ML estimates for possibly hypothetical materials (not calculations).

We ran ML-r²SCAN+rVV10 on Ima2 Ba2In2O5 (100) with a C2/c LuNbO4 (010) overlayer (remark: this method failed a lab check) and found that its W_sep is 1.37 J/m^2.

When ScNbO4 in C2/c is calculated with ML-r²SCAN, quasi-harmonic to first order, the mean linear thermal expansion coefficient at 300 K from r2SCAN is 9.7 ×10⁻⁶ K⁻¹.

When a neutral Sn vacancy in Ti3SnC in Cmcm (Sn-rich) is calculated with ML-r2SCAN meta-GGA, the ΔE_f is 3.20 eV.

When Sc2Hf2TeSe4S2 in I-42m, no. 121 is calculated with ML-r2SCAN meta-GGA, the ε_∞ is 8.8.

We ran ML-r2SCAN meta-GGA on WRh3/H-terminated diamond (001) and found that its areal energy density of the interface is 2.68 J/m^2.

When Ge16.4Ta9.4Zr5.3Si2.3O56.6N10 glass is calculated with ML-r²SCAN+rVV10 (remark: a learned potential made the glass), the formation energy E_f is -2.24 eV atom⁻¹.

When Rb2MgWO2(AsO4)2 in P1 is calculated with ML-r2SCAN meta-GGA, the formation energy per atom is -2.05 eV atom⁻¹.

When Hg2MgSiSe4 in I-4, no. 82 is calculated with ML-r2SCAN meta-GGA (remark: without LO-TO splitting), the ω_max(Γ) is 418 cm^-1.